Approximate values from a learned model for possibly hypothetical materials (not first-principles results):

We ran ML-r2SCAN+rVV10 on amorphous C80H14B6 (1.950 g/cm3) (remark: a learned potential made the glass) and found that its Young's modulus is 192 GPa.
We ran ML-r2SCAN on triclinic RuHg3Cd2K6Cl18 (P1, #1) and found that its electronic permittivity by r2SCAN is 3.3.
We ran ML-HSE06 on amorphous 53SrO–41TiO2–6SiO2 (mol%) (remark: a learned potential made the glass) and found that its predicted gap with tail states is 4.7 eV.
We ran ML-r2SCAN+rVV10 on Co(0001)/CaMoO4(112) (scheelite structure) (remark: this method failed a lab check) and found that its work of separation is 0.9 J/m².
When F-43m GaP(110) on P63/mmc MoTe2(0001) is calculated with ML-r2SCAN+rVV10 with HSE06 band edges, the valence offset (film less substrate) is -0.5 eV.
We ran ML-r2SCAN on monoclinic AuGa3Zn6Sr (P2_1/c, #14) and found that its energy of formation is -0.2 eV/atom.
We ran ML-r2SCAN+U on Y4CrO8 (C2/m) and found that its predicted band gap is 0.9 eV.
We ran an ML model of a dielectric-dependent hybrid + SOC on KTaO3/Sr0.5Pb0.5Zr0.5Sn0.5O3 on AgTa0.75Nb0.25O3(001) (remark: this method failed a lab check) and found that its hole barrier from the first layer into the second is -1.0 eV.
We ran ML-r2SCAN on Nb2IrPd2 (Immm) and found that its predicted band gap is 0.0 eV.
When the junction between YGaO3 and SrTiO3, (001) orientation, at the in-plane lattice constant of SrGeO3 is calculated with an ML model of a dielectric-dependent hybrid + SOC (remark: this method failed a lab check), the electron barrier from the first layer into the second is -2.2 eV.
We ran ML-r2SCAN+rVV10 with HSE06 band edges on AlInAs2(112) [zincblende (110)] deposited on CuBS2(101) and found that its valence offset (film less substrate) is 0.4 eV.
We ran ML-HSE06 on Ba3Bi2WO9 (P-3c1) and found that its predicted band gap is 2.6 eV.
We ran ML-HSE06 on Sr7Ti2Nb4O21 (R-3m) and found that its electronic permittivity is 4.6.
We ran ML-r2SCAN on the molybdenum–selenium anti-site defect pair in tetragonal Mo21Sn5Se14 (I4mm, #107) (charge: 0) and found that its energy to exchange two nearby atoms is 3.6 eV.
We ran ML-r2SCAN on monoclinic Mn5AlGe3Au (C2/m, #12) and found that its bulk modulus is 88 GPa.
When the (3-1-22) surface plane of trigonal RbYSe2O8 (P-3, #147) is calculated with ML-r2SCAN, the ionization energy is 7.6 eV.
When the ScCu2Ga/ZnS(110) interface is calculated with ML-r2SCAN with HSE06 band edges (remark: this method failed a lab check), the electron barrier is 1.0 eV.
When the Gd3Si5/AlGaN2(000-1) interface is calculated with ML-r2SCAN, the interface energy is 0.4 J/m².
When orthorhombic Nb2O5 (Pbam, #55) is calculated with ML-r2SCAN, the predicted band gap is 2.6 eV.
We ran ML-r2SCAN on Hf5Pb2B8 (Pmm2) and found that its shear modulus is 84 GPa.
When CoAl(110)/Ga2O3(100) (β-gallia structure) is calculated with ML-r2SCAN+rVV10 with HSE06 band edges, the electron barrier is 0.3 eV.
When I4/mcm CuAl2(211) on Fd-3m Ge(110), fit 4 is calculated with ML-r2SCAN+rVV10 (remark: this method failed a lab check), the work of separation is 1.9 J/m².
When monoclinic ZrCeBa2S6 (P2_1/c, #14) is calculated with ML-r2SCAN+rVV10, the energy of formation is -2.2 eV/atom.
When a β-Co(110)/FeRh(110) junction is calculated with ML-r2SCAN+rVV10 (remark: this method failed a lab check), the work of separation is 4.5 J/m².